Estimates for ideal, clean interfaces

When the anti-rutile-type Ti<sub>2</sub>N (101)–Cu (001) interface is calculated with surrogate r2SCAN+rVV10 (remark: this method has passed no lab check, and failed one on pairs that react), the interfacial work of separation is 2.82 J/m².